Surrogate-model predictions

PtSi(011) (Pnma)/Ac(111) (Fm-3m) interface by surrogate r2SCAN+rVV10 => work of separation 2.83 J/m²
P4/nmm LaSF(101) on Pnma Sb2Se3(101) by surrogate r2SCAN+rVV10 => work of separation 0.87 J/m²
TbMg(110) (Pm-3m)/Nb$_3$Si(100) (P4$_2$/n) interface by surrogate r2SCAN+rVV10 => work of separation 2.59 J/m²
YB$_6$(110) (Pm-3m)/CuTe(001) (Pmmn) interface by surrogate r2SCAN+rVV10 => work of separation 0.89 J/m²
Cu$_2$GeTe$_3$(121) (Imm2)/Pt(100) (Fm-3m) interface by surrogate r2SCAN+rVV10 => work of separation 2.9 J/m²
Fm-3m Pt(100) on Pm-3m Ti3InN(100) by surrogate r2SCAN+rVV10 => work of separation 5.18 J/m²
ScPt$_3$(100) (Pm-3m)/W(110) (Im-3m) interface by surrogate r2SCAN+rVV10 => work of separation 5.09 J/m²
Pnma MoGe2(001) on Cmce KO(110) by surrogate r2SCAN+rVV10 (remark: this method failed a lab check: work of separation) => work of separation 1.94 J/m²
Cu$_2$SnTe$_3$(010) (Imm2)/Y$_2$BiO$_2$(103) (I4/mmm) interface by surrogate r2SCAN+rVV10 => work of separation 0.82 J/m²
Fm-3m LiCl(100) on Fm-3m KF(100) by surrogate r2SCAN+rVV10 => work of separation 0.34 J/m²
R-3m KPrO2(0001) on P63mc ZnS(10-10) [4H polytype] by surrogate r2SCAN+rVV10 => work of separation 0.59 J/m²
Lu(10-10) (P6$_3$/mmc)/InPS$_4$(100) (I-4) interface by surrogate r2SCAN+rVV10 (remark: this method failed a lab check: work of separation) => work of separation 3.23 J/m²